The following values are all machine-learning estimates of the named functional's results, rather than calculations or measurements. Some random noise has been added.

System: a tantalum–niobium defect pair (Taᵢ–Nb(Si)) in Si (silicon); functional: estimated DFT-HSE06; binding energy (positive if they attract) (between neutral defects): 2.1 eV.
Result for the titanium–fluorine complex (Ti$_{\mathrm{i}}$–F$_{\mathrm{O}}$) in α-quartz germanium oxide, estimated DFT-HSE06 level, binding energy (positive if they attract) (between neutral defects): about 0.0 eV.
Here the vacancy-dopant cluster binding energy (amount by which the neutral cluster lies below all its isolated neutral parts) for a dopant-vacancy complex of composition AsBV in diamond-cubic Ge (Fd-3m) is given by estimated DFT-HSE06 as 1.6 eV.
With exchange and correlation described by estimated DFT-HSE06, the complex binding energy for neutral pair from neutral constituents (positive = bound) for interstitial C next to interstitial O in zinc-blende ZnS (F-43m) is 3.5 eV.
The relaxed work of separation (impurity left on the energetically preferred surface) that estimated DFT-r2SCAN assigns to B-terminated ScB2(11-21) (aluminium diboride type) coated with Sb(0001), with 11.5 atoms of Mn per square nanometre at the boundary (remark: not checked against measurements) is 2.3 J m-2.
Applied to the Ir(001)/Y2O3(110) (bixbyite type) junction incorporating Cr at a dose of 5.1e14 cm^-2 (remark: not checked against measurements), estimated DFT-r2SCAN gives the relaxed work of separation (cost per unit area of detaching the film, with the impurity on the more favourable face) as 2.4 J m-2.
Within estimated DFT-r2SCAN, the relaxed work of separation (impurity left on the energetically preferred surface) for Ta-terminated TaN(10-12) (tungsten carbide structure) coated with W(110), with 0.42 ML of S at the boundary (remark: not checked against measurements) comes to 2.9 J m-2.
Estimated DFT-HSE06 binding energy (positive if they attract) (between neutral defects) for a vacancy of Zn next to vanadium on Zn's site in ZnTe (F-43m): 2.43 eV.
The estimated DFT-r2SCAN prediction for the dopant segregation energy (positive if the dopant prefers the semiconductor interior to every interface site) of a single Mo interstitial placed at the Fe (bcc)-on-Ge(110) interface (remark: an idealized interface) is -2.6 eV.
Density functional theory with estimated DFT-r2SCAN puts the best-site segregation energy for an extra Ag atom between lattice sites where GdSi2 meets Si(110) (remark: an idealized interface) at -2.8 eV.
